Surrogate-model predictions

## P63/mmc Ru(10-11) on P4/mmm FePt(001)
ML-estimated r2SCAN+rVV10 results
work of interfacial separation: 5.3 J/m^2

## rhombohedral NaHoS₂(0001) on top of cubic AlP(111)A
ML-estimated r2SCAN+rVV10 results
work of interfacial separation: 0.8 J/m^2

## Pm-3n V3Sb(110) on Cmcm Al2TiO5(010)
ML-estimated r2SCAN+rVV10 results
remark: this method failed a lab check: work of separation
work of interfacial separation: 2.2 J/m^2

## body-centered tetragonal In(101) on top of hexagonal MoN(101̄0)
ML-estimated r2SCAN+rVV10 results
work of interfacial separation: 1.5 J/m^2

## Ca(111)–corundum-type Ga₂O₃(112̄0) interface
ML-estimated r2SCAN+rVV10 results
remark: this method failed a lab check: a work of adhesion's change between two substrates
work of separation (WoS): 3 J/m^2

## α2-Ti₃Al(0001) on top of cubic BaF₂(111)
ML-estimated r2SCAN+rVV10 results
remark: this method failed a lab check: work of separation
work of interfacial separation: 0.9 J/m^2

## Sr(001)–RuO₂(100) interface
ML-estimated r2SCAN+rVV10 results
remark: this method has passed no lab check, and failed one on pairs that react
work of separation (WoS): 3.8 J/m^2

## P63/m Nb3S4(10-10) on F-43m InP(110)
ML-estimated r2SCAN+rVV10 results
remark: this method failed a lab check: work of separation
work of interfacial separation: 1.2 J/m^2

## Fm-3m AgCl(100) on P4mm BaTiO3(100)
ML-estimated r2SCAN+rVV10 results
work of interfacial separation: 1.2 J/m^2

## cubic GeTe(100) on top of tetragonal NaMgAs(001)
ML-estimated r2SCAN+rVV10 results
work of interfacial separation: 0.5 J/m^2

## Fm-3m Cu(110) on Fm-3m SrO(100)
ML-estimated r2SCAN+rVV10 results
remark: this method failed a lab check: work of separation
work of interfacial separation: 1.4 J/m^2

## L12 HfIr₃(110) on top of tetragonal NbP(001)
ML-estimated r2SCAN+rVV10 results
work of interfacial separation: 5.2 J/m^2

## Cu(111)–BaWO₄(001) interface
ML-estimated r2SCAN+rVV10 results
remark: this method failed a lab check: a work of adhesion's change between two substrates
work of separation (WoS): 0.6 J/m^2

## cubic Ge(100) on top of cubic GaP(100)
ML-estimated r2SCAN+rVV10 results
work of interfacial separation: 1.6 J/m^2

## Pnma Nb2C(011) on P63/mmc Tl(0001)
ML-estimated r2SCAN+rVV10 results
work of interfacial separation: 1.7 J/m^2

## tetragonal Nb₄O₅(101) on top of tetragonal VNi₃(112)
ML-estimated r2SCAN+rVV10 results
work of interfacial separation: 2.7 J/m^2

## NaTl-type LiGa(110) on top of chalcopyrite CuInTe₂(001)
ML-estimated r2SCAN+rVV10 results
remark: this method failed a lab check: work of separation
work of interfacial separation: 1.2 J/m^2

## Fm-3m Ir(110) on I4/mmm TiH2(112)
ML-estimated r2SCAN+rVV10 results
work of interfacial separation: 4 J/m^2

## cubic SnTe(110) on top of rhombohedral BiAlO₃(112̄0)
ML-estimated r2SCAN+rVV10 results
work of interfacial separation: 0.7 J/m^2

## anti-ThCr2Si2-type La₂BiO₂(103) on top of orthorhombic V₂MoO₈(010)
ML-estimated r2SCAN+rVV10 results
remark: this method failed a lab check: work of separation
work of interfacial separation: 1.9 J/m^2

## cubic HfN(100) on top of fcc Rh(110)
ML-estimated r2SCAN+rVV10 results
work of interfacial separation: 3.7 J/m^2

## Fd-3m YPt2(110) on R-3c LaCuO3(11-20)
ML-estimated r2SCAN+rVV10 results
work of interfacial separation: 3.8 J/m^2

## trigonal NiTe₂(0001) on top of C15 MgCu₂(111)
ML-estimated r2SCAN+rVV10 results
work of interfacial separation: 1.5 J/m^2

## body-centered tetragonal In(110) on top of hexagonal WSe₂(0001)
ML-estimated r2SCAN+rVV10 results
remark: this method failed a lab check: work of separation
work of interfacial separation: 0.4 J/m^2